amorphous Fe57Nb4B39 alloy by ML-r²SCAN (remark: a learned potential made the glass) -> formation energy -0.05 eV atom⁻¹
cubic HgNa6Cl8 (Fm-3m, #225) by ML-r²SCAN -> estimated bandgap energy 3.29 eV